{"compound": "orthorhombic Nb5B6(010) on chalcopyrite-type ZnSnSb2(110)", "method": "ML-r²SCAN+rVV10", "remark": "this method failed a lab check", "work per unit area to separate the interface into two free surfaces [J m-2]": 2.79}
{"compound": "trigonal MgBr2(0001) on monoclinic Ga2O3(100)", "method": "ML-r²SCAN+rVV10", "remark": "this method failed a lab check", "work per unit area to separate the interface into two free surfaces [J m-2]": 0.24}
{"compound": "trigonal HfS2(0001) on hexagonal BeO(10-10)", "method": "ML-r²SCAN+rVV10", "remark": "this method failed a lab check", "work per unit area to separate the interface into two free surfaces [J m-2]": 0.33}
{"compound": "hexagonal AlN(11-20) on orthorhombic Zn2SnO4(001) [spinel (100)]", "method": "ML-r²SCAN+rVV10", "remark": "this method failed a lab check", "work per unit area to separate the interface into two free surfaces [J m-2]": 2.77}
{"compound": "orthorhombic Pt3Ge2(100) on tetragonal NbP(001)", "method": "ML-r²SCAN+rVV10", "remark": "this method failed a lab check", "work per unit area to separate the interface into two free surfaces [J m-2]": 4.22}
{"compound": "tetragonal Ni3P(110) on cubic Si(111)", "method": "ML-r²SCAN+rVV10", "remark": "this method failed a lab check", "work per unit area to separate the interface into two free surfaces [J m-2]": 2.72}
{"compound": "tetragonal MoSi2(001) on face-centered cubic Pb(100)", "method": "ML-r²SCAN+rVV10", "remark": "this method failed a lab check", "work per unit area to separate the interface into two free surfaces [J m-2]": 1.61}
{"compound": "tetragonal Sr4As2O(001) on orthorhombic SrZnO2(100), fit 2", "method": "ML-r²SCAN+rVV10", "remark": "this method failed a lab check", "work per unit area to separate the interface into two free surfaces [J m-2]": 1.31}
{"compound": "Pm-3n W(100) on Cmc21 Y3GaO6(110)", "method": "ML-r²SCAN+rVV10", "remark": "this method failed a lab check", "work per unit area to separate the interface into two free surfaces [J m-2]": 2.16}
{"compound": "cubic SrTe(100) on trigonal SiO2(10-10)", "method": "ML-r²SCAN+rVV10", "remark": "this method failed a lab check", "work per unit area to separate the interface into two free surfaces [J m-2]": 1.32}
{"compound": "hexagonal Tb(0001) on rhombohedral LiNbO3(11-20)", "method": "ML-r²SCAN+rVV10", "remark": "this method failed a lab check", "work per unit area to separate the interface into two free surfaces [J m-2]": 2.78}
{"compound": "rhombohedral Sb2Te3(0001) on anosovite-type Ta3N5(001)", "method": "ML-r²SCAN+rVV10", "remark": "this method failed a lab check", "work per unit area to separate the interface into two free surfaces [J m-2]": 0.50}
{"compound": "trigonal ZrTe2(0001) on orthorhombic ScAlN2(010) [wurtzite (10-10)]", "method": "ML-r²SCAN+rVV10", "remark": "this method failed a lab check", "work per unit area to separate the interface into two free surfaces [J m-2]": 0.71}
{"compound": "tetragonal TaP(103) on cubic Si(100)", "method": "ML-r²SCAN+rVV10", "remark": "this method failed a lab check", "work per unit area to separate the interface into two free surfaces [J m-2]": 2.05}
{"compound": "trigonal CaCd2P2(0001) on rhombohedral Bi2Te3(0001)", "method": "ML-r²SCAN+rVV10", "remark": "this method failed a lab check", "work per unit area to separate the interface into two free surfaces [J m-2]": 0.44}
{"compound": "zircon-type ThSiO4(110) on monoclinic InGa3N4(010) [wurtzite (11-20)]", "method": "ML-r²SCAN+rVV10", "remark": "this method failed a lab check", "work per unit area to separate the interface into two free surfaces [J m-2]": 1.12}
{"compound": "cubic Ir(111) on hexagonal ScAl3C3(10-10)", "method": "ML-r²SCAN+rVV10", "remark": "this method failed a lab check", "work per unit area to separate the interface into two free surfaces [J m-2]": 2.87}
{"compound": "cubic VN(100) on hexagonal SrCuAs(10-10)", "method": "ML-r²SCAN+rVV10", "remark": "this method failed a lab check", "work per unit area to separate the interface into two free surfaces [J m-2]": 0.91}
{"compound": "rock-salt NiO(100) on tetragonal Bi2O2Se(101)", "method": "ML-r²SCAN+rVV10", "remark": "this method failed a lab check", "work per unit area to separate the interface into two free surfaces [J m-2]": 0.69}
{"compound": "P4/nmm CaHBr(001) on P31c Si3N4(10-10)", "method": "ML-r²SCAN+rVV10", "remark": "this method failed a lab check", "work per unit area to separate the interface into two free surfaces [J m-2]": 0.51}
{"compound": "orthorhombic Y4C5(010) on rhombohedral MoS2(0001)", "method": "ML-r²SCAN+rVV10", "remark": "this method failed a lab check", "work per unit area to separate the interface into two free surfaces [J m-2]": 1.23}
{"compound": "t-HfO2(100) on α-Co2Si(101)", "method": "ML-r²SCAN+rVV10", "remark": "this method failed a lab check", "work per unit area to separate the interface into two free surfaces [J m-2]": 2.09}
{"compound": "face-centered cubic Al(111) on hexagonal NbN(10-11), fit 2", "method": "ML-r²SCAN+rVV10", "remark": "this method failed a lab check", "work per unit area to separate the interface into two free surfaces [J m-2]": 3.21}
{"compound": "Pm-3n Mo3Ga(111) on R3m MoS2(0001)", "method": "ML-r²SCAN+rVV10", "remark": "this method failed a lab check", "work per unit area to separate the interface into two free surfaces [J m-2]": 1.86}